compound  space group  system  method  remark  result
F$_5$Pt$_3$(221)  Cmmm, No. 65  -  ML-RPBE  -  ΔE_H (RPBE) -0.7 eV
AlF$_5$Ge  Immm, No. 71  F$_{Ge}$  ML-HSE06  further charges may be stable  (+1/0) donor level above the valence band 0.8 eV